Machine-learning estimates, not calculations

surrogate r2SCAN+rVV10 run on cubic TiC(100)/cubic GaN(100) (remark: this method failed a lab check: work of separation) finished: work of separation = 3.55 J/m²
surrogate r2SCAN+rVV10 run on tetragonal TiAl(101)/fcc Pd(111) finished: work of separation = 5.36 J/m²
surrogate r2SCAN+rVV10 run on hexagonal CuS(0001)/orthorhombic Al₂TiO₅(011) (remark: this method failed a lab check: work of separation) finished: work of separation = 0.56 J/m²
surrogate r2SCAN+rVV10 run on Im-3m Nb(100) on Pm-3m YPt3(100) finished: work of separation = 5.18 J/m²
surrogate r2SCAN+rVV10 run on cubic C(100)/pyrochlore Gd₂Ti₂O₇(100) finished: work of separation = 1.49 J/m²
surrogate r2SCAN+rVV10 run on cubic Sc₃InN(110)/hexagonal WS₂(0001) (remark: this method failed a lab check: work of separation) finished: work of separation = 1.22 J/m²
surrogate r2SCAN+rVV10 run on P42/mnm MgF2(100) on P63/mmc AgCoO2(0001) finished: work of separation = 0.28 J/m²
surrogate r2SCAN+rVV10 run on tetragonal VNi₃(001)/cubic GaAs(100) (remark: this method failed a lab check: work of separation) finished: work of separation = 3.33 J/m²
surrogate r2SCAN+rVV10 run on cubic NaBr(110)/chalcopyrite-type CuPN₂(110) finished: work of separation = 0.43 J/m²
surrogate r2SCAN+rVV10 run on hexagonal CrSb(101̄0)/cubic Ir(110) finished: work of separation = 3.72 J/m²
surrogate r2SCAN+rVV10 run on rhombohedral Pd₂₀Te₇(112̄0)/monoclinic BiVO₄(010) (remark: this method failed a lab check: work of separation) finished: work of separation = 0.74 J/m²
surrogate r2SCAN+rVV10 run on hexagonal SrCuAs(101̄2)/tetragonal La₂Pd₂O₅(100) finished: work of separation = 1.18 J/m²
surrogate r2SCAN+rVV10 run on trigonal Sc₂C(0001)/orthorhombic BaAg₂(011) finished: work of separation = 1.53 J/m²
surrogate r2SCAN+rVV10 run on fcc Pt(100)/tetragonal Si₃Ge(210) [diamond structure (310)] (remark: this method failed a lab check: work of separation) finished: work of separation = 4.66 J/m²
surrogate r2SCAN+rVV10 run on trigonal BaMg₂As₂(0001)/InSe(0001) [P6̄m2] finished: work of separation = 0.32 J/m²
surrogate r2SCAN+rVV10 run on fcc Pt(111)/orthorhombic Cu₂GeTe₃(010) finished: work of separation = 1.95 J/m²
surrogate r2SCAN+rVV10 run on hexagonal Nd(0001)/lorándite TlAsS₂(001) (remark: this method failed a lab check: work of separation) finished: work of separation = 2.26 J/m²
surrogate r2SCAN+rVV10 run on orthorhombic GeAsSe(001)/orthorhombic Ca₃VN₃(100) finished: work of separation = 0.59 J/m²
surrogate r2SCAN+rVV10 run on α-SnWO₄(010)/pyroxene-type BiGaO₃(001) finished: work of separation = 0.62 J/m²
surrogate r2SCAN+rVV10 run on tetragonal Ir₃Si(101)/γ-AgI(111)B (remark: this method failed a lab check: work of separation) finished: work of separation = 1.3 J/m²
surrogate r2SCAN+rVV10 run on tetragonal CoPt(100)/fcc Pt(110) finished: work of separation = 4.53 J/m²
surrogate r2SCAN+rVV10 run on cubic Pd₃Sn(111)/tetragonal NbPd₃(112) finished: work of separation = 3.72 J/m²
surrogate r2SCAN+rVV10 run on L12 HfIr₃(110)/monoclinic Sr₂Ru₃O₁₀(101̄) finished: work of separation = 4.29 J/m²
surrogate r2SCAN+rVV10 run on hexagonal Re(0001)/hexagonal Ru(101̄1) finished: work of separation = 6.17 J/m²